These calculated values have been blurred a little, so none is exact.

If approximate r²SCAN+rVV10 with HSE06 band edges is used for R-3m Bi2GeTe4(0001) on P21/c As2S3(010), the resulting band offset CBM(film) − CBM(substrate) is about -0.83 eV.
Approximate r²SCAN | F at the O position next to an O-site vacancy (F_O–V_O) in monoclinic zirconium dioxide (P2_1/c, No. 14) | lowest obtained energy ΔE_min at 3.97 Å defect spacing and charge +3, measured from the closest-pair configuration | about -0.2 eV
The approximate r²SCAN+rVV10 with HSE06 band edges data give the band offset VBM(film) − VBM(substrate) for Ag2SeO4(001) with a 4H SiC(0001)A overlayer as about 0.65 eV.
Our approximate r²SCAN+rVV10 with HSE06 band edges estimate of the band offset VBM(film) − VBM(substrate) for I-42d CdSnP2(100) on Fm-3m RbI(100) is 1.58 eV.
For the W_sep for Fm-3m HoAs(100) on F-43m GaAs(100) (remark: this method failed a lab check: work of separation), the approximate r²SCAN+rVV10 value is 1.12 J m-2.
For a system consisting of RbBr(110) with a rhombohedral Al2O3(01-12) overlayer, the approximate r²SCAN+rVV10 with HSE06 band edges band offset CBM(film) − CBM(substrate) is about 2.14 eV.
Within approximate HSE06 + SOC, the segregation energy with respect to a bulk site for the B-doped a-Ti0.50Si0.50/Si contact (sample 23, dopant on Si site 1 in plane 3, with 4 Si neighbors) comes to about -0.8 eV.
Turning to a vertical LaOBr/Bi2Te3 heterostructure of monolayers (remark: this method failed a lab check: barrier for holes), the approximate r²SCAN+rVV10 with HSE06 band edges band offset VBM(bottom layer) − VBM(top layer) amounts to 2.20 eV.
The approximate HSE trap level Et − Ev (4+/3+) for W on Hf's site next to a vacancy of O in HfZrO4 (Pc, an ordered alloy) is about 3.2 eV.
Turning to F on O's site next to interstitial F in bixbyite In2O3 (Ia-3) (remark: F_i can rearrange into a lower defect), the approximate HSE E_bind for neutral pair from neutral constituents (positive = bound) amounts to about 2.12 eV.
In the case of In2Se3-oct on Bi2Te2S, the band offset CBM(top layer) − CBM(bottom layer) from approximate r²SCAN+rVV10 with HSE06 band edges is about 0.1 eV.
At the approximate r²SCAN level, the energy for Ge-site substitution in the second Si0.25Ge0.75 atomic layer with respect to the main interfacial site for the Ge/Si0.25Ge0.75(001) heterojunction with an interfacial Ge or Si atom replaced by Al (1.59×10¹⁴ per cm²) (remark: the alloy is an ordered stand-in) is about 0.19 eV.
Method: approximate HSE; property: E_bind for neutral pair from neutral constituents (positive = bound); structure: Al on Si's site next to interstitial F in α-quartz SiO2 (P3221) (remark: Al_Si–F_i(0) can rearrange into a lower defect; Al_Si–F_i can rearrange into a lower defect; F_i can rearrange into a lower defect); value: 1.50 eV.
